Machine-learning estimates, not calculations

monoclinic HfO2 in P21/c, Zr on Hf's site next to interstitial Mn
functional: ML-predicted HSE06
remark: shallow levels aren't counted
transition level above valence band (+3/+2): 1.98 eV